{"compound": "Ca2PdZn7", "space_group": "Cmcm", "method": "ML-r²SCAN", "plasma frequency [eV]": 5.0}
{"compound": "YCo₂Al₅", "space_group": "Immm", "method": "ML-r²SCAN", "plasma frequency [eV]": 4.3}
{"compound": "La₆Ni₂Pd", "space_group": "Immm", "method": "ML-r²SCAN", "plasma frequency [eV]": 1.9}
{"compound": "Ga₃CuNi₂Ge₂Au", "space_group": "Cmm2", "method": "ML-r²SCAN", "plasma frequency [eV]": 5.4}
{"compound": "BaRuGe", "space_group": "Cm", "method": "ML-r²SCAN", "plasma frequency [eV]": 1.9}
{"compound": "NiMg₂Ga₄", "space_group": "I4/mmm", "method": "ML-r²SCAN", "plasma frequency [eV]": 5.5}
{"compound": "YAgV", "space_group": "Pbcm", "method": "ML-r²SCAN", "plasma frequency [eV]": 2.0}
{"compound": "La₅Th₇Al₇AsS₁₈", "space_group": "P-3m1", "method": "ML-r2SCAN+rVV10", "plasma frequency [eV]": 2.5}
{"compound": "Pd₂Cu₅Zn", "space_group": "Pbam", "method": "ML-r²SCAN", "plasma frequency [eV]": 5.9}
{"compound": "Te₇Ni₃", "space_group": "P2₁", "method": "ML-r²SCAN", "plasma frequency [eV]": 2.7}
{"compound": "InAgAu₂", "space_group": "I-4m2", "method": "ML-r²SCAN", "plasma frequency [eV]": 8.0}
{"compound": "La₄Sc₅In₂₁Ni₆", "space_group": "Immm", "method": "ML-r²SCAN", "plasma frequency [eV]": 2.4}
{"compound": "SrIr₃Zn₂", "space_group": "P6/mmm", "method": "ML-r²SCAN", "plasma frequency [eV]": 3.9}
{"compound": "Mg₄ZrPt₁₅", "space_group": "P4/mmm", "method": "ML-r²SCAN", "plasma frequency [eV]": 4.7}
{"compound": "Sc2TcNi5", "space_group": "Cmcm", "method": "ML-r²SCAN", "plasma frequency [eV]": 2.7}
{"compound": "Ba2Pt4Sc3Sb", "space_group": "P-4m2", "method": "ML-r²SCAN", "plasma frequency [eV]": 2.5}